Learned estimates of DFT results for known or invented materials (not simulated directly).

formula & space group & system & method & remark & result \\
\hline
CsPO2NH & R-3, no. 148 & - & ML-r²SCAN0 & - & εs 5.6 \\
a-Zr–P–O (31.4 at.% Zr, 1.7 at.% P and 66.9 at.% O) & - & - & ML-r²SCAN+rVV10 & a learned potential made the glass & mass density 5.4 g/cm³ \\
RuMgLa & C2/m, no. 12 & - & ML-DFT (r2SCAN) & - & ωp 2.9 eV \\
Mo3Mg2SrO12 & R-3c, no. 167 & antisite Mg on the Sr sublattice, growth conditions giving the lowest defect formation energy & ML-r²SCAN with HSE06 band edges & further charges may be stable & formation energy with the Fermi level at midgap 1.5 eV \\
SnAu2Ca2 & C2/c, no. 15 & (101)-oriented surface & ML-DFT (r2SCAN) & - & work function 3.5 eV \\
amorphous La58As37Ti5 oxide & - & - & ML-DFT (r2SCAN) & a learned potential made the glass & predicted band gap Eg including band-tail states 3.8 eV \\
interface of AlAs1−xPx (x = 0.375) with Al0.625Ga0.375As0.6875Sb0.3125 grown on GaAs(001) & - & - & ML-HSE06 + SOC & this method failed a lab check & valence band lineup (AlAs0.625P0.375 measured from Al0.625Ga0.375As0.6875Sb0.3125) -0.9 eV \\
Si2BSb & I-42d, no. 122 & (110)-oriented surface & an ML model of the study of adsorption in HSE06 (starting from r²SCAN's structures) & - & oxygen adsorption energy calculated with the HSE06 hybrid functional -0.9 eV \\
NpCe3Ca4N8 & R-3m, no. 166 & Np–Ca antisite pair, charge: 0 & ML-r²SCAN+rVV10 & - & E_f (close antisite pair) 0.6 eV \\
Co4MnHf & F-43m, no. 216 & - & ML-DFT (r2SCAN) & - & B0 177 GPa \\
interface of In0.625Al0.1875Ga0.1875As with InxAl1−xAs (x = 0.3125) grown on InAs(001) & - & - & ML-HSE06 + SOC & this method failed a lab check & conduction band lineup (In0.3125Al0.6875As measured from In0.625Al0.1875Ga0.1875As) 0.6 eV \\
Ga6MoO12 & R-3 & at 300 K & ML-DFT (r2SCAN) & - & monoisotopic lattice thermal conductivity 2.8 W/(m K) \\